Surrogate-model predictions

We ran estimated r2SCAN+rVV10 on Cr (110) on V-ended V3Si (111) (remark: this method has passed no lab check, and failed one on pairs that react) and found that its work of separation is 4.1 J/m². When TaMoN (001) [P4/nmm] deposited on NbC (100) [Fm-3m] is calculated with estimated r2SCAN+rVV10, the work of separation is 3.8 J/m².